To the reader: each result here is what a machine-learned model estimates the named functional would give, not a calculation or measurement. Some random noise has been added.

If you need the relaxed work of adhesion for NiAl(110) deposited over Al at 4.8 atoms per nm² on Ti2N(110) (remark: this method has passed no lab check, and failed one on pairs that react), ML-predicted r2SCAN+rVV10 gives 2.8 J/m2.
For polar orthorhombic hafnia-structured ZrO2(110) coated with Au(111), with 1.2e15 atoms/cm² of O at the boundary (remark: not checked against measurements), the work of separation expected from ML-predicted r²SCAN is about 0.5 J/m2.
Estimated relaxed interfacial work of separation for the RuAl(110)/YOF(0001) stack with 5.0 O atoms per square nanometre between the layers (remark: not checked against measurements) (ML-predicted r²SCAN): 0.39 J/m2.
Applied to Mo(110) deposited over 1.1e15 O atoms per square centimetre on Si-terminated CoSi(111) (remark: not checked against measurements), ML-predicted r²SCAN gives the interfacial work of separation as 1.1 J/m2.
Question: For the Sn(100)/LiTaO3(11-20) stack with 7.4 atoms/nm² of Cl between the layers (remark: not checked against measurements), what is the relaxed interfacial work of separation in ML-predicted r²SCAN? Answer: 0.69 J/m2.
For the Ag(111)/Mo5Si3(101) stack with Al at a dose of 8.7e14 cm^-2 between the layers (remark: not checked against measurements), ML-predicted r²SCAN gives the film-substrate work of separation (including relaxation, with the impurity remaining on the surface where it is more stable) as 2.0 J/m2.
Our ML-predicted r2SCAN+rVV10 estimate of the relaxed work of separation for CuPd(110) bonded to YF3(001) with 6.9e14 Mg atoms per square centimetre in between (remark: this method failed a lab check: a work of adhesion's change between two substrates) is 1.6 J/m2.
The ML-predicted r²SCAN functional places the interfacial work of separation (both surfaces relaxed, impurity retained by the one that binds it more strongly) for W(110) on MgO(110) with 3.3 atoms of N per square nanometre between them (remark: not checked against measurements) at 1.2 J/m2.
For a system consisting of the interface between W(110) and α-cristobalite-structured SiO2(111) containing an amount of Cr equivalent to 0.40 ML (remark: not checked against measurements), the ML-predicted r²SCAN impurity-modified work of separation is 1.59 J/m2.
This section concerns Mo(110) deposited over a sheet density of 5.9e14 Mn atoms per cm² on AlPO4(10-12) (remark: not checked against measurements), whose work of separation after relaxation in ML-predicted r²SCAN is 1.0 J/m2.
In the ML-predicted r²SCAN description of CuAu(101) in contact with YOF(0001) across an interface containing 7.3 atoms of C per square nanometre (remark: not checked against measurements), the relaxed work of separation (impurity left on the energetically preferred surface) is about 0.05 J/m2.
ML-predicted r2SCAN+rVV10 puts the relaxed film-substrate work of separation for CuAu(101) on NaF(001) with 1.1e15 atoms/cm² of Mg between them (remark: this method failed a lab check: a work of adhesion's change between two substrates) at about 0.6 J/m2.
The ML-predicted r²SCAN value of the separation energy per unit area (after relaxation, impurity kept on the side that minimizes the energy) for the TiN(001)/Pd2Si(11-21) interface with 0.12 ML of N (remark: not checked against measurements) is 1.41 J/m2.
Q: What is the ML-predicted r2SCAN+rVV10 separation energy per unit area (after relaxation, impurity kept on the side that minimizes the energy) for Ga-terminated Ti2GaC(0001) covered first with F at a dose of 1.4e15 cm^-2 and then with Ti(0001) (remark: this method has passed no lab check, and failed one on pairs that react)? A: about 0.4 J/m2.
